Rough figures, taken from calculations and perturbed at random

approximate HSE06 gives substitutional nitrogen on the oxygen site (NO) in anatase TiO<sub>2</sub> (space group I4<sub>1</sub>/amd, tetragonal) a (5+/−) transition level above the valence band of 2.15 eV. approximate r²SCAN gives interstitial palladium diffusion in wurtzite BeO (space group P6<sub>3</sub>mc, hexagonal) (+2 charge state) a 3D migration energy barrier E<sub>m</sub> of 1.01 eV. approximate r²SCAN predicts that interstitial chlorine diffusion in CdTe (+1 charge state) has a 3D migration energy barrier E<sub>m</sub> of 0.52 eV. approximate HSE06 gives a zinc divacancy (VZn–VZn) in monoclinic InGaZnO<sub>4</sub> (space group P2/m, monoclinic) (atomically ordered alloy) (remark: v_Zn–v_Zn can rearrange into a lower defect; the host may rearrange around v_Zn(+1); a lower state of v_Zn(+1) may be missing) an E<sub>b</sub> ((V<sub>Zn</sub>-V<sub>Zn</sub>)<sup>-</sup> formed from V<sub>Zn</sub><sup>2-</sup> + V<sub>Zn</sub><sup>+</sup>, positive = bound) of 1.12 eV. approximate HSE06 gives P on Se's site next to Ta on W's site in 2H-WSe2 (space group P63/mmc) a (0/−) acceptor level above the valence band of 0.03 eV. approximate HSE06 gives the silicon-vacancy pair (SiIn–VP) in InP an E<sub>b</sub> ((Si<sub>In</sub>-V<sub>P</sub>)<sup>2+</sup> formed from Si<sub>In</sub><sup>+</sup> + V<sub>P</sub><sup>+</sup>, positive = bound) of -0.29 eV. approximate HSE06 predicts that the vacancy-lithium pair (V<sub>Hf</sub>–Li<sub>i</sub>) in monoclinic HfO<sub>2</sub> (remark: the host may rearrange around v_Hf–Li_i(0); the host may rearrange around v_Hf(0)) has an E<sub>b</sub> (neutral defects, positive = bound) of 6.42 eV. approximate r²SCAN gives interstitial nitrogen diffusion in W a 3D migration energy barrier E<sub>m</sub> of 0.61 eV.